At the ML-r2SCAN+rVV10 with HSE06 band edges level, a magnesium bismuthate (101)/silver gallium sulfide (110) heterostructure shows a band offset VBM(Bi2MgO6) − VBM(AgGaS2) of -1.27 eV.

At the ML-r2SCAN+rVV10 with HSE06 band edges level, an indium monoselenide (0001) (P-6m2)/barium calcium tungstate (112) heterostructure shows a band offset VBM(InSe) − VBM(Ba2CaWO6) of 1.65 eV.

At the ML-r2SCAN+rVV10 with HSE06 band edges level, a rhombohedral alumina(0001)/Ga2AsP(001) [zincblende (100)] heterostructure shows a band offset VBM(Al2O3) − VBM(Ga2AsP) of -3.19 eV.

At the ML-r2SCAN+rVV10 with HSE06 band edges level, a CsS(011)/SrMg2Bi2(0001) heterostructure, fit 2 shows a band offset VBM(CsS) − VBM(SrMg2Bi2) of -1.77 eV.